Machine-learning estimates, not calculations

face-centered cubic Pd(111) on TiAl3-type NbGa₃(101) by ML-estimated r²SCAN+rVV10 → ideal work of separation (W_sep) 4 J/m^2
Cmcm LaRh(010) on I4/mmm MoSi2(110) by ML-estimated r²SCAN+rVV10 → ideal work of separation (W_sep) 2.46 J/m^2
tetragonal W₂B(001) on L21 Co₂FeSi(100) by ML-estimated r²SCAN+rVV10 → ideal work of separation (W_sep) 6.37 J/m^2
cubic Ir₃Ge₇(110) on rhombohedral KSmS₂(101̄4) by ML-estimated r²SCAN+rVV10 (remark: this method failed a lab check: work of separation) → ideal work of separation (W_sep) 0.87 J/m^2
P63/mcm Nb5N6(10-10) on Pm-3n Nb3Te(100) by ML-estimated r²SCAN+rVV10 → ideal work of separation (W_sep) 4.25 J/m^2
C2/c BiVO4(010) on Fm-3m Cs2SnCl6(111) by ML-estimated r²SCAN+rVV10 → ideal work of separation (W_sep) 0.26 J/m^2
α-GaF₃(101̄4) on tetragonal Ba₂OTe(001) by ML-estimated r²SCAN+rVV10 → ideal work of separation (W_sep) 0.54 J/m^2
hexagonal Re(0001) on D8m W₅Si₃(101) by ML-estimated r²SCAN+rVV10 → ideal work of separation (W_sep) 5.14 J/m^2
high-temperature BaGeO₃(001) on cubic NaBr(100) by ML-estimated r²SCAN+rVV10 → ideal work of separation (W_sep) 0.36 J/m^2
cubic LaNi₂(100) on cubic Rb₂TeCl₆(100) by ML-estimated r²SCAN+rVV10 (remark: this method failed a lab check: work of separation) → ideal work of separation (W_sep) 2.55 J/m^2
orthorhombic RuB₂(001) on wurtzite-stannite Cu₂ZnSiS₄(010) by ML-estimated r²SCAN+rVV10 (remark: this method failed a lab check: work of separation) → ideal work of separation (W_sep) 1.75 J/m^2
B1 CdO(100) on rhombohedral CdCl₂(0001) by ML-estimated r²SCAN+rVV10 → ideal work of separation (W_sep) 0.37 J/m^2